# Neural-network predictions for possibly hypothetical materials

vanadium dihydride (111) [Fm-3m] on top of thallium(I) oxide (0001) [R-3m] was studied in ML-r2SCAN+rVV10 with HSE06 band edges (remark: this method failed a lab check), where its φ$_{Bn}$ equals -0.22 eV.
P63/mmc Ti(10-10) on P42/nmc ZrO2(001) was studied in ML-r2SCAN+rVV10 with HSE06 band edges (remark: this method failed a lab check), where its φ$_{Bn}$ equals 0.96 eV.
Within ML-r2SCAN+rVV10 with HSE06 band edges, Fm-3m Au(100) on I4/mmm Sr4As2O(001) (remark: this method failed a lab check) is found to have a φ$_{Bn}$ of 0.72 eV.
Within ML-r2SCAN+rVV10 with HSE06 band edges, rhodium (100) [Fm-3m] on top of magnesium silicide (111) [Fm-3m] (remark: this method failed a lab check) is found to have a φ$_{Bn}$ of 0.01 eV.
Within ML-r2SCAN+rVV10 with HSE06 band edges, yttrium antimonide (100) [Fm-3m] on top of lutetium niobate (110) [C2/c] (remark: this method failed a lab check) is found to have a φ$_{Bn}$ of 1.20 eV.
Within ML-r2SCAN+rVV10 with HSE06 band edges, P4/mmm Sr2Nb5O9(001) on R-3 ZnPtF6(01-12) (remark: this method failed a lab check) is found to have a φ$_{Bn}$ of 1.00 eV.
Within ML-r2SCAN+rVV10 with HSE06 band edges, silver subfluoride (01-11) [P-3m1] on top of magnesium phosphide (110) [Ia-3] (remark: this method failed a lab check) is found to have a φ$_{Bn}$ of 1.10 eV.
Within ML-r2SCAN+rVV10 with HSE06 band edges, Cmcm Pd3S(001) on I-42d CuPN2(100) (remark: this method failed a lab check) is found to have a φ$_{Bn}$ of 2.28 eV.
thulium (10-10) [P6$_{3}$/mmc] on top of titanium disulfide (0001) [P-3m1] was studied in ML-r2SCAN+rVV10 with HSE06 band edges (remark: this method failed a lab check; 4f levels left out), where its φ$_{Bn}$ equals 0.21 eV.
Within ML-r2SCAN+rVV10 with HSE06 band edges, dititanium nitride (110) [P4$_{2}$/mnm] on top of rubidium fluoride (100) [Fm-3m] (remark: this method failed a lab check) is found to have a φ$_{Bn}$ of 0.35 eV.
P6/mmm YCu5(0001) on C2/m Y2Si2O7(010) was studied in ML-r2SCAN+rVV10 with HSE06 band edges (remark: this method failed a lab check), where its φ$_{Bn}$ equals 2.18 eV.
copper dialuminide (110) [I4/mcm] on top of cadmium telluride (110) [F-43m] was studied in ML-r2SCAN+rVV10 with HSE06 band edges (remark: this method failed a lab check), where its φ$_{Bn}$ equals 0.24 eV.
strontium (10-10) [P6$_{3}$/mmc] on top of cadmium chloride (0001) [R-3m], fit 2 was studied in ML-r2SCAN+rVV10 with HSE06 band edges (remark: this method failed a lab check), where its φ$_{Bn}$ equals 0.25 eV.
Cmcm Pd3Te2(010) on P63/m Si3N4(10-10) was studied in ML-r2SCAN+rVV10 with HSE06 band edges (remark: this method failed a lab check), where its φ$_{Bn}$ equals 4.20 eV.
copper diselenide (010) [Pnnm] on top of arsenic triselenide (010) [P2$_{1}$/c] was studied in ML-r2SCAN+rVV10 with HSE06 band edges (remark: this method failed a lab check), where its φ$_{Bn}$ equals 1.26 eV.
Within ML-r2SCAN+rVV10 with HSE06 band edges, aluminum (111) [Fm-3m] on top of aluminum phosphide (111)A [F-43m] (remark: this method failed a lab check) is found to have a φ$_{Bn}$ of 0.81 eV.